Sb3Tc gate electrode on ZrO2
functional: ML-r2SCAN
remark: a learned potential made the glass; this method failed a lab check
eWF: 4.6 eV

crystalline Ta3YN4 gate electrode on HfSiO4
functional: ML-r2SCAN
remark: a learned potential made the glass; this method failed a lab check
eWF: 4.1 eV

Be3Ru on amorphous HfO2 with 7 O/nm² between them
functional: ML-r2SCAN
remark: a learned potential made the glass; this method failed a lab check
eWF: 3.8 eV

Ni3Mg on amorphous Al2O3
functional: ML-r2SCAN
remark: a learned potential made the glass; this method failed a lab check
eWF: 3.8 eV

Ir3Ag gate electrode on HfO2
functional: ML-r2SCAN
remark: a learned potential made the glass; this method failed a lab check
eWF: 4.3 eV

InNi gate electrode on HfO2, interfacial oxygen 2 nm⁻²
functional: ML-r2SCAN
remark: a learned potential made the glass; this method failed a lab check
eWF: 4.5 eV

Ti3La gate electrode on HfO2, interfacial oxygen 7 nm⁻²
functional: ML-r2SCAN
remark: a learned potential made the glass; this method failed a lab check
eWF: 3.3 eV

Si3C gate electrode on Al2O3
functional: ML-r2SCAN
remark: a learned potential made the glass; this method failed a lab check
eWF: 4.0 eV

Sn3Y gate electrode on HfO2
functional: ML-r2SCAN
remark: a learned potential made the glass; this method failed a lab check
eWF: 3.7 eV

Cd3Hf gate electrode on Al2O3
functional: ML-r2SCAN
remark: a learned potential made the glass; this method failed a lab check
eWF: 3.7 eV

crystalline Hf3TiN4 gate electrode on SiO2
functional: ML-r2SCAN
remark: a learned potential made the glass; this method failed a lab check
eWF: 4.8 eV

crystalline Ti3TaC4 gate electrode on Al2O3
functional: ML-r2SCAN
remark: a learned potential made the glass; this method failed a lab check
eWF: 4.3 eV

crystalline Pd3Hf gate electrode on HfO2
functional: ML-r2SCAN
remark: a learned potential made the glass; this method failed a lab check
eWF: 4.2 eV

crystalline WZrN2 on amorphous HfO2 with 7 O/nm² between them
functional: ML-r2SCAN
remark: a learned potential made the glass; this method failed a lab check
eWF: 4.6 eV

crystalline TaTi gate electrode on Al2O3
functional: ML-r2SCAN
remark: a learned potential made the glass; this method failed a lab check
eWF: 3.8 eV

largely disordered Be on amorphous SiO2
functional: ML-r2SCAN
remark: a learned potential made the glass; this method failed a lab check
eWF: 4.0 eV

CuTi on amorphous ZrO2 with 4.5 O/nm² between them
functional: ML-r2SCAN
remark: a learned potential made the glass; this method failed a lab check
eWF: 3.8 eV

Lu3Fe gate electrode on Al2O3
functional: ML-r2SCAN
remark: a learned potential made the glass; this method failed a lab check
eWF: 3.4 eV

Pt3Cr on amorphous ZrO2
functional: ML-r2SCAN
remark: a learned potential made the glass; this method failed a lab check
eWF: 4.8 eV

Zr3Cr gate electrode on ZrO2, interfacial oxygen 4.5 nm⁻²
functional: ML-r2SCAN
remark: a learned potential made the glass; this method failed a lab check
eWF: 3.6 eV

Cr3W gate electrode on Al2O3
functional: ML-r2SCAN
remark: a learned potential made the glass; this method failed a lab check
eWF: 4.1 eV

CdCo on amorphous Al2O3
functional: ML-r2SCAN
remark: a learned potential made the glass; this method failed a lab check
eWF: 3.9 eV

Mo3Ru gate electrode on HfO2, interfacial oxygen 4.5 nm⁻²
functional: ML-r2SCAN
remark: a learned potential made the glass; this method failed a lab check
eWF: 4.4 eV

largely disordered BeTi gate electrode on HfSiO4
functional: ML-r2SCAN
remark: a learned potential made the glass; this method failed a lab check
eWF: 3.9 eV

crystalline Ru3Zr on amorphous Al2O3 with 2 O/nm² between them
functional: ML-r2SCAN
remark: a learned potential made the glass; this method failed a lab check
eWF: 4.3 eV

Ti3Nb gate electrode on ZrO2, interfacial oxygen 4.5 nm⁻²
functional: ML-r2SCAN
remark: a learned potential made the glass; this method failed a lab check
eWF: 3.7 eV

crystalline Ta3Be gate electrode on Al2O3
functional: ML-r2SCAN
remark: a learned potential made the glass; this method failed a lab check
eWF: 3.9 eV

AuBi gate electrode on ZrO2
functional: ML-r2SCAN
remark: a learned potential made the glass; this method failed a lab check
eWF: 4.3 eV

FeHf gate electrode on ZrO2, interfacial oxygen 2 nm⁻²
functional: ML-r2SCAN
remark: a learned potential made the glass; this method failed a lab check
eWF: 3.7 eV

largely disordered PbRu gate electrode on ZrO2, interfacial oxygen 4.5 nm⁻²
functional: ML-r2SCAN
remark: a learned potential made the glass; this method failed a lab check
eWF: 4.8 eV

ZrPt gate electrode on HfO2
functional: ML-r2SCAN
remark: a learned potential made the glass; this method failed a lab check
eWF: 3.6 eV

crystalline Bi3WN4 gate electrode on ZrO2
functional: ML-r2SCAN
remark: a learned potential made the glass; this method failed a lab check
eWF: 4.1 eV